# Machine-learning estimates for materials that may not exist

LiHoF4 [#140]
functional: ML-r2SCAN0
formation energy: -3.9 eV/atom

CoAl(110) bonded to WC-terminated W2C(110) (ζ-Fe2N structure)
functional: ML-r2SCAN+rVV10
remark: this method failed a lab check
work of separation: 4.0 J/m²

Ni(001) on BaO(001) (rock salt structure)
functional: ML-r2SCAN+rVV10
remark: this method failed a lab check
work of separation: 1.2 J/m²

AgHg2GaS4(100) (Pmn21) covered by HoRh(110), lattice match 2
functional: ML-r2SCAN+rVV10 with HSE06 band edges
remark: this method failed a lab check; 4f levels left out
electron barrier: -0.3 eV